# A fitted model's guesses

With ML-r²SCAN+rVV10, we obtain for a CoSi(100)/BaZrO3(100) stack (remark: this method failed a lab check) a work of separation of 1.63 J/m².
With ML-DFT (r2SCAN), we obtain for the W(Sn) alloy at 700 K a free energy of segregation to grain boundaries of -1.54 eV.
With ML-r²SCAN+rVV10 with HSE06 band edges, we obtain for Pb on Bi's site in Bi3InSn2Te8 (space group Pmc21) (in the growth that favours it most) (remark: further charges may be stable) a formation energy with Fermi level in mid gap of 0.10 eV.
Calculations on zirconium silver sulfide (ZrAgS) (space group Immm) with ML-DFT (r2SCAN) yield a shear modulus of 36.5 GPa.
With ML-r²SCAN+rVV10, we obtain for lanthanum vanadium oxide (LaVO2) (space group P6_3/mmc) a formation energy of -2.73 eV/atom.
With ML-r²SCAN+rVV10 with HSE06 band edges, we obtain for Re(0001) on CaMoO4(001) (scheelite structure) an electron barrier of 0.76 eV.
Calculations on AgSbS2 (space group Fd-3m) with ML-DFT (r2SCAN) (remark: without LO-TO splitting) yield a highest zone-center phonon frequency of 245 cm-1.
With ML-r²SCAN+rVV10 with HSE06 band edges, we obtain for Fm-3m CaF2(111) on Pnma LaScO3(100) a valence offset (film less substrate) of -2.98 eV.
With ML-r²SCAN+D4, we obtain for the C13H16S5 (20-1) surface (space group P2_1) an ionization energy of 4.59 eV.
With ML-r²SCAN+U, we obtain for C3LiN3O3Sr (space group C2/c) (at 300 K) an isotopically pure lattice thermal conductivity of 2.17 W/(m K).
Calculations on amorphous silicon aluminum boron oxide (Si0.61Al0.3B0.09O1.805) with ML-r²SCAN+rVV10 (remark: a learned potential made the glass) yield a Young's modulus of 72 GPa.
With an ML model of an optimally tuned hybrid with spin-orbit coupling, we obtain for AgGeLa3S7 (space group P6_3) an estimated band gap of 3.08 eV.
With ML-DFT (r2SCAN), we obtain for LaMgRhIn3 (space group Pmma) a bulk modulus of 71 GPa.
With ML-hybrid DFT (HSE06), we obtain for CdMgSeTe (space group R3m) an electronic permittivity of 5.62.
Calculations on SiGe(110) contacted by YPd3 with ML-r²SCAN with HSE06 band edges (remark: this method failed a lab check) yield an electron barrier of 0.73 eV.
With ML-r²SCAN+D4, we obtain for the Bi2O4PrS2Tl (101) surface (space group P-1) (remark: 4f levels left out) an ionization energy of 5.15 eV.
Calculations on rubidium indium manganese bromide (Rb2InMnBr6) (space group P2_1/c) with ML-r²SCAN+U+rVV10 yield an estimated band gap of 0.80 eV.
With ML-DFT (r2SCAN), we obtain for ScFeCo4Ga2 intermetallic (space group P4/mmm) an estimated band gap of 0.00 eV.
With ML-DFT (PBEsol), we obtain for Sc3HfO4 (space group Cmmm) a phonon-limited resistivity at 300 K of 28.5 μΩ cm.
Calculations on Hf7Zr7UIr3 intermetallic (space group C2/m) with ML-DFT (r2SCAN) yield a formation energy of -0.34 eV/atom.
With ML-DFT (r2SCAN), we obtain for SrVCd intermetallic (space group Pnma) a shear modulus of 18.8 GPa.
Calculations on a neutral O vacancy in GdYRh2O6 (space group I-42d) (O-rich) with ML-DFT (r2SCAN) yield a formation energy of 3.53 eV.
With ML-DFT (r2SCAN), we obtain for MgAl2GeP4 (space group Pc) an estimated band gap of 1.74 eV.
Calculations on the (103) face of CaCu4Al8 intermetallic (space group I4/mmm) with ML-DFT (r2SCAN) yield a work function of 4.00 eV.
With ML-r²SCAN+rVV10 with HSE06 band edges, we obtain for AgI(100) covered by PdTe2(0001) (remark: this method failed a lab check) an electron barrier of 1.62 eV.
Calculations on hafnium vanadium sulfide (HfVS4) (space group C2/m) with ML-r²SCAN+rVV10 yield an estimated band gap of 0.00 eV.
With ML-DFT (r2SCAN), we obtain for zirconium platinum antimonide (ZrPtSb) (space group P-62m) a plasma frequency of 2.40 eV.
Calculations on the (100) face of magnesium lanthanum nitride (MgLa4N4) (space group I4/m) with ML-DFT (PBEsol) yield a work function of 2.52 eV.
Calculations on IrBO3 (space group R-3c) with ML-hybrid DFT (HSE06) yield an estimated band gap of 3.35 eV.
Calculations on K3RuI4Cl2F2 (space group C2/m) with ML-DFT (r2SCAN) yield a formation energy of -1.44 eV/atom.
Calculations on the H2Rb2SSe (121) surface (space group P4_2/m) with ML-r²SCAN+rVV10 yield an ionization energy of 4.50 eV.
With ML-r²SCAN+rVV10 with HSE06 band edges, we obtain for the 1L-MoSSe (Se side down)/PdBi2 interface (remark: this method failed a lab check) an electron barrier of 0.51 eV.